Compound, Theory, Remark, Tensile modulus [GPa]
glassy Zr0.1Si0.26P0.64, ML-r²SCAN, a learned potential made the glass; the modulus is about 15% above a fully relaxed glass's, 70
non-crystalline Ni0.6Al0.32Ta0.08, ML-r²SCAN, a learned potential made the glass; the modulus is about 15% above a fully relaxed glass's, 135
glassy Al0.65Si0.19Ti0.16O1.68, ML-r2SCAN+rVV10, a learned potential made the glass, 130
amorphous Ti26S7Te67, ML-r2SCAN+rVV10, a learned potential made the glass, 26.9
melt-quenched amorphous (B₂O₃)₀.₃₀₁(SiO₂)₀.₅₂₉(P₂O₅)₀.₁₆₉, ML-r2SCAN+rVV10, a learned potential made the glass, 45.9
glassy Si0.56Ta0.34La0.1O2.12, ML-r2SCAN+rVV10, a learned potential made the glass, 68
glassy Ga0.94Ge0.06O1.53, ML-r2SCAN+rVV10, a learned potential made the glass, 115
melt-quenched amorphous (HfO₂)₀.₅₁₁(BaO)₀.₄₀₂(Y₂O₃)₀.₀₈₇, ML-r2SCAN+rVV10, a learned potential made the glass, 77
glassy Co0.85Hf0.08H0.07 (mass density 2.895 g cm⁻³), ML-r2SCAN+rVV10, a learned potential made the glass, 242
"glassy gallium silicon oxynitride (Si/(Ga+Si) = 0.37, N/(N+O) = 0.11)", ML-r2SCAN+rVV10, a learned potential made the glass, 97
"glassy silicon titanium zirconium oxynitride (Ti/(Si+Ti+Zr) = 0.21, Zr/(Si+Ti+Zr) = 0.2, N/(N+O) = 0.64)", ML-r2SCAN+rVV10, a learned potential made the glass, 162
non-crystalline Ta0.68As0.18Sb0.14, ML-r2SCAN+rVV10, a learned potential made the glass, 131